| compound | space group | system | functional | remark | result |
|---|---|---|---|---|---|
| O9 P2 Se2 | Cc | Ag_Se defect | ML-HSE06 hybrid DFT | further charges may be stable | donor level (+/0) above Ev 0.40 eV |
| a-La₀.₄₄Hf₀.₄₃Pb₀.₁₃O₁.₆₅ | - | - | ML-r2SCAN+rVV10 | a learned potential made the glass | material density 7.82 g cm⁻³ |
| monolayer phosphorene on Tl(0001) | - | - | ML-r2SCAN+rVV10 with HSE06 band edges | this method failed a lab check | n-type SBH 0.29 eV |
| Hf3Ti4Fe2Ag3 | R3m | - | ML-r2SCAN meta-GGA | - | compression modulus 119 GPa |
| Zr-Rh-Zn-Al compound ZrRh₄Zn₂Al | P4/mmm | (210) surface | ML-r2SCAN meta-GGA | - | specific surface energy 2.30 J/m² |
| As2 Ga4 O11 | P1 | - | ML-r2SCAN meta-GGA | - | compression modulus 56 GPa |
| scandium silicide Sc₃Si₂ | P4/mbm | (211) surface | ML-r2SCAN meta-GGA | - | r²SCAN ΔE_ads(H) -1.29 eV |
| Sr9Ca3Hf2Mg2B12O36 | P-1 | - | ML-HSE06 hybrid DFT | - | estimated E_gap 6.58 eV |
| Zr6PtMn2 | P6/mmm | - | ML-r2SCAN meta-GGA | - | room-temperature resistivity 119 micro-ohm cm |
| silver barium aluminum telluride AgBaAlTe₃ | Cm | - | ML-HSEsol | without LO-TO splitting | ω_max(Γ) 348 cm-1 |
| O4 Si1 Sm2 Te1 | Pbcm | calculated at 300 K | ML-r2SCAN meta-GGA | - | phonon thermal conductivity of the isotopically pure crystal 2.81 W/(m K) |
| Ba1 Cu1 Nb2 O8 Sr1(011) slab | P1̄ | - | ML-r2SCAN meta-GGA | - | ionization potential 5.09 eV |